- CoBiAg (space group P213): ML-r2SCAN vibrational free energy F_vib at T = 298 K -58 meV atom⁻¹